Properties predicted by machine learning for known or invented materials (not simulated directly):

formula  theory  Schottky barrier height for electrons [eV]
CuAu(101) on top of ZnO(11−20)  ML-r2SCAN+rVV10 with HSE06 band edges  0.4
Al(001) on top of LaAlO3(11−20)  ML-r2SCAN+rVV10 with HSE06 band edges  1.0
K(110) on Ta3N5(110) (pseudobrookite structure)  ML-r2SCAN+rVV10 with HSE06 band edges  -0.1
Bi(0001) on BP(110) (zinc blende structure)  ML-r2SCAN+rVV10 with HSE06 band edges  1.1
Rh(111) on PbO(001) (litharge structure)  ML-r2SCAN+rVV10 with HSE06 band edges  0.8
Rh(001) on top of PbWO4(001)  ML-r2SCAN+rVV10 with HSE06 band edges  1.9
Ti(0001) on top of Bi2O3(−101)  ML-r2SCAN+rVV10 with HSE06 band edges  1.2
Tl(0001) on top of KMgF3(110)  ML-r2SCAN+rVV10 with HSE06 band edges  2.9
Co(0001) on top of brookite-structured TiO2(110)  ML-r2SCAN+rVV10 with HSE06 band edges  0.4
CuPd(110) on YF3(001) (β-YF3 structure)  ML-r2SCAN+rVV10 with HSE06 band edges  4.8
Fe(110) on top of Zr-terminated SrZrO3(010)  ML-r2SCAN+rVV10 with HSE06 band edges  1.8
CuAu(101) on top of BeO(10−10)  ML-r2SCAN+rVV10 with HSE06 band edges  5.6
Zn(0001) on top of MgTiO3(0001)  ML-r2SCAN+rVV10 with HSE06 band edges  1.7
Ag(111) on top of BaF2(110)  ML-r2SCAN+rVV10 with HSE06 band edges  4.2
Re(0001) on Ga2O3(0001) (corundum structure)  ML-r2SCAN+rVV10 with HSE06 band edges  1.6
Sn(100) on top of Cu2O(111)  ML-r2SCAN+rVV10 with HSE06 band edges  0.9
Tl(0001) on YAlO3(001) (orthorhombic perovskite structure)  ML-r2SCAN+rVV10 with HSE06 band edges  3.3
CoAl(110) on LiTaO3(11−20) (lithium niobate structure)  ML-r2SCAN+rVV10 with HSE06 band edges  1.3
Na(110) on top of corundum-structured Al2O3(01−12)  ML-r2SCAN+rVV10 with HSE06 band edges  2.9
Pt(111) on top of Li3PO4(010)  ML-r2SCAN+rVV10 with HSE06 band edges  5.1
Pb(001) on top of SrF2(110)  ML-r2SCAN+rVV10 with HSE06 band edges  4.1
Al(111) on top of BaO(001)  ML-r2SCAN+rVV10 with HSE06 band edges  0.4
Be(0001) on top of polar orthorhombic hafnia-structured ZrO2(210)  ML-r2SCAN+rVV10 with HSE06 band edges  1.8
Bi(0001) on top of La2SiO5(−101)  ML-r2SCAN+rVV10 with HSE06 band edges  3.3